Surrogate-model predictions

rhombohedral LaAlO3, pair made of a Mg atom occupying a La lattice site and a Zn atom occupying a La lattice site by ML-HSE06 hybrid DFT => binding energy (Mg_La^{0} + Zn_La^{0} → (Mg_La-Zn_La)^{0}, positive = bound) 0.62 eV
Si, pair made of a Pd substitutional and a Te substitutional by estimated HSE06 hybrid DFT => binding energy (neutral pair from neutral constituents, positive = bound) 1.65 eV
wurtzite AlN (P63mc), Si on Al's site next to Sn on Al's site by ML-HSE06 hybrid DFT => binding energy (Fermi level at the valence band maximum, positive = bound) -0.5 eV
InP, pair made of an Y atom occupying an In lattice site and interstitial O by estimated HSE06 hybrid DFT => binding energy (Y_In^{0} + O_i^{0} → (Y_In-O_i)^{0}, positive = bound) 0.32 eV